cobalt fluoride (CoF₃) (P2₁/c), fluorine interstitial (Fᵢ) by ML-HSE (remark: further charges may be stable) -> (+1/0) donor level above the valence band 1.22 eV
Sr3Ga2N4 (C2/c), Ga on Sr's site by ML-DD-RSH-CAM (remark: further charges may be stable) -> (+1/0) donor level above the valence band 2.11 eV
Nb₂PS₁₀ (P2₁2₁2), substitutional iodine on the sulfur site (I_S) by ML-r2SCAN+rVV10 with HSE06 band edges (remark: further charges may be stable) -> (+1/0) donor level above the valence band 0.77 eV
tetragonal silver beryllium aluminum selenide (AgBe2AlSe4) (I-4, #82), Be-on-Ag antisite by ML-r2SCAN+rVV10 with HSE06 band edges (remark: further charges may be stable) -> (+1/0) donor level above the valence band 2.84 eV
SrCa₃SiN₄ (I4₁/a), substitutional erbium on the calcium site (Er_Ca) by ML-HSE (remark: further charges may be stable; 4f levels left out) -> (+1/0) donor level above the valence band 2.84 eV
lead zirconium titanium oxide (Pb₅Zr₄TiO₁₅) (Cm), substitutional vanadium on the lead site by ML-r2SCAN with HSE06 band edges (remark: further charges may be stable) -> (+1/0) donor level above the valence band 2.55 eV
CdAlAsSe (R3m), substitutional indium on the cadmium site (In_Cd) by ML-HSE (remark: further charges may be stable) -> (+1/0) donor level above the valence band 2.02 eV
K4ZnAs2 (R-3m), Sr on K's site by ML-HSE (remark: further charges may be stable) -> (+1/0) donor level above the valence band 1.37 eV
RbTlBeCl4 (P21/m), Se on Cl's site by ML-HSE (remark: further charges may be stable) -> (+1/0) donor level above the valence band 1.74 eV
Sc₃SbO₇ (Cmcm), antimony-on-scandium antisite (Sb_Sc) by ML-r2SCAN with HSE06 band edges (remark: further charges may be stable) -> (+1/0) donor level above the valence band 2.61 eV
monoclinic ordered CuGaSe0.5S1.5 (#5), Dy-for-Cu substitution by ML-r2SCAN with HSE06 band edges (remark: further charges may be stable; 4f levels left out) -> (+1/0) donor level above the valence band 1.52 eV
Zn3BeS4 (I-42m), interstitial S by ML-HSE (remark: further charges may be stable) -> (+1/0) donor level above the valence band 0.66 eV
Tm(NO₃)₃ (P2₁/c), vacant thulium site (Va_Tm) by ML-r2SCAN with HSE06 band edges (remark: further charges may be stable; 4f levels left out) -> (+1/0) donor level above the valence band 1.30 eV
YOF (P21/c), Hf on Y's site by ML-r2SCAN with HSE06 band edges (remark: further charges may be stable) -> (+1/0) donor level above the valence band 5.74 eV
FeRuO4 (I41md), Sr on Fe's site by ML-r2SCAN with HSE06 band edges (remark: further charges may be stable) -> (+1/0) donor level above the valence band 0.42 eV
cesium telluride (Cs₂Te₅) (P1̄), substitutional antimony on the tellurium site (Sb_Te) by ML-r2SCAN+rVV10 with HSE06 band edges (remark: further charges may be stable) -> (+1/0) donor level above the valence band 0.19 eV
laurionite-type Pb(OH)I, substitutional nitrogen on the oxygen site (N_O) by ML-r2SCAN with HSE06 band edges (remark: further charges may be stable) -> (+1/0) donor level above the valence band 0.83 eV
AgZn₂BO₄ (I4̄2m), substitutional nickel on the zinc site (Ni_Zn) by ML-DD-RSH-CAM (remark: further charges may be stable) -> (+1/0) donor level above the valence band 1.16 eV
Al₃Si₂As₃ (Pmn2₁), vacant aluminum site (Va_Al) by ML-DD-RSH-CAM (remark: further charges may be stable) -> (+1/0) donor level above the valence band 0.53 eV
Ba₃Ge₂Si₂Se (I4cm), vacant silicon site (Va_Si) by ML-r2SCAN with HSE06 band edges (remark: further charges may be stable) -> (+1/0) donor level above the valence band 0.52 eV
C₁₂H₈FeN₂ (P2₁/m), nitrogen-on-iron antisite (N_Fe) by ML-HSE (remark: further charges may be stable) -> (+1/0) donor level above the valence band 0.73 eV
tin nitride (Sn₃N₄) (Fd3̄m), substitutional silicon on the nitrogen site (Si_N) by ML-r2SCAN with HSE06 band edges (remark: further charges may be stable) -> (+1/0) donor level above the valence band 1.63 eV
copper aluminum chloride (CuAlCl₄) (P4̄2c), substitutional carbon on the chlorine site (C_Cl) by ML-r2SCAN with HSE06 band edges (remark: further charges may be stable) -> (+1/0) donor level above the valence band 0.51 eV
calcium oxide (CaO) (Fm3̄m), substitutional fluorine on the oxygen site (F_O) by ML-r2SCAN with HSE06 band edges (remark: further charges may be stable) -> (+1/0) donor level above the valence band 5.31 eV
lithium magnesium vanadium oxide (LiMgVO₄) (Pnma), vanadium-on-magnesium antisite by ML-r2SCAN with HSE06 band edges (remark: further charges may be stable) -> (+1/0) donor level above the valence band 3.59 eV
lanthanum gallium oxide (LaGaO₃) (R3̄c), substitutional chlorine on the oxygen site (Cl_O) by ML-r2SCAN with HSE06 band edges (remark: further charges may be stable) -> (+1/0) donor level above the valence band 5.38 eV
CoCl₂·H₂O (Pna2₁), vacant cobalt site (Va_Co) by ML-HSE (remark: further charges may be stable) -> (+1/0) donor level above the valence band 0.56 eV
cesium rhodium selenide (CsRh₅Se₈) (C2/m), substitutional strontium on the rhodium site (Sr_Rh) by ML-HSE (remark: further charges may be stable) -> (+1/0) donor level above the valence band 0.25 eV
ZnGa₂GeN₄ (I4̄2m), substitutional oxygen on the nitrogen site (O_N) by ML-HSE (remark: further charges may be stable) -> (+1/0) donor level above the valence band 3.04 eV
Li3LaSe3 (R-3), La on Se's site by ML-HSE (remark: further charges may be stable) -> (+1/0) donor level above the valence band 2.53 eV
C₁₅H₁₄O₅ (P2₁), vacant oxygen site (Va_O) by ML-DD-RSH-CAM (remark: further charges may be stable) -> (+1/0) donor level above the valence band 1.39 eV
chalcopyrite LiAlTe₂, substitutional nickel on the aluminum site (Ni_Al) by ML-DD-RSH-CAM (remark: further charges may be stable) -> (+1/0) donor level above the valence band 0.15 eV